Surrogate-model predictions (not calculations)

ML-r²SCAN+rVV10 run on Rh(001) on MgAl2O4(001) (spinel structure) finished: spacing = 2.3 Å
ML-r²SCAN+rVV10 run on In2Cd2Se5 (P4_2/nmc) finished: predicted least direct gap = 0.8 eV
ML-DFT-r2SCAN run on Y2CoIr3Ge4 (P-4m2) finished: least unscreened plasma energy over polarisations = 2.1 eV
ML-DFT-r2SCAN run on LaMg16ZnIn4Ag3 (P3m1) finished: interband ε2 (0.75 eV) = 82